Estimates, from a fitted model

Columns: ML-estimated linear thermal expansion coefficient [10⁻⁶/K]; ML-estimated shear modulus [GPa]
SrBi2S4 [Pnma, #62] 16.8 23.3
Ba0.33Co0.67Cr2O4 8.1 75
Rb6Al2InSbP4 23.9 11.0
Ca2CdSi2O7 8.4 40.6
Ca2Pr2Al2P2O13 9.3 69
Fe2As0.036N0.6849Zr0.159 14.2 74
Ge2TeN2 8.2 38.1
BaZrBr6 25.3 8.7
F0.01Pt0.99 [Cmcm] 9.3 63
Ba3MgTa2S9 14.7 31.8
MnNb10Co2Ni2 8.9 74
Sc0.9Er0.1BO3 4.2 73
Cd0.97Cu0.03H2SeO4 17.2 17.4
Ti3Si0.24Ge0.76C2 8.9 133
Ti0.9W0.1 9.0 40.6
PrNi2B2N 9.6 81
SmLuSn 11.7 40.5
Os0.23Ru0.77 6.0 217
C2CaNiO6 13.3 51
Li24Si136 6.4 56
NaH2O4 33.5 10.5
CaAgPbF7 19.6 18.7
Pr10Pb6O21 [P-1, #2] 11.5 32.1
Bi2Sn2O7 (bismuth stannate) 8.1 78